Estimates for ideal, clean interfaces

Im-3m Cs(111) on Im-3m Cr(111) by estimated r2SCAN+rVV10 => work of separation W_sep 0.63 J m⁻²